| Crystal | Space group | Functional | Result |
|---|---|---|---|
| GaAlS3 | P3c1 | ML-r2SCAN meta-GGA | band gap Eg neglecting spin-orbit coupling (r2SCAN) 2.57 eV |
| Ca2Pd6B | P4/mmm, #123 | ML-r2SCAN meta-GGA | ⟨ε2^inter⟩ (800–2500 nm) 25.8 |
| Mn5ScO12 | R3, #146 | ML-r²SCAN+U+rVV10 | phonon free energy at 600 K -9 meV per atom |
| BaCoRuGe2 | I-4m2, #119 | ML-r2SCAN meta-GGA | smallest intraband plasma frequency 2.39 eV |
| Cs4UPaBr4Cl8 | P212121 | ML-r2SCAN meta-GGA | band gap Eg neglecting spin-orbit coupling (r2SCAN) 0.97 eV |
| Pd7Si | Fm-3m, #225 | ML-r2SCAN meta-GGA | second-order elastic constant C44 66.8 GPa |
| Ti4V5Ni3Bi3O25 | P1 | ML-r²SCAN+U shifted to the HSE06 gap | refractive index n (λ → ∞) 2.35 |
| LaRh2AlAs | P4/nmm | ML-r2SCAN meta-GGA | D_calc 8.03 g/cm^3 |
| Sr9Zn4O | I4/m, #87 | ML-r2SCAN meta-GGA | localized surface plasmon resonance quality factor −ε1/ε2 at 633 nm 0.85 |
| ScRh2Al | I4/mmm, #139 | ML-r2SCAN meta-GGA | 633 nm reflectance 55.0 % |
| Y6Mg12Mn3Al4Ag2 | C2/m, #12 | ML-r2SCAN meta-GGA | second-order elastic constant C12 35 GPa |
| Ca2Os3O9 | Im-3, #204 | ML-r2SCAN meta-GGA | second-order elastic constant C11 250 GPa |
| C6H18I4N2Pb | P21/c, #14 | ML-r²SCAN+rVV10 shifted to the HSE06 gap | V-number 9.7 |
| Ta2Nb10V3W5 | Fm-3m, #225 | ML-r2SCAN meta-GGA | longitudinal sound velocity 4.94 km/s |
| LiCuHgGeS4 | I-4, #82 | ML-r2SCAN meta-GGA | Pugh ratio (K/G) 2.53 |
| interface of In0.6875Al0.3125As0.6875P0.3125 with In0.3125Al0.6875As0.5625Sb0.4375, pseudomorphic on InP(110) | - | ML-HSE06 with spin–orbit coupling | predicted bandgap of In0.6875Al0.3125As0.6875P0.3125 1.30 eV |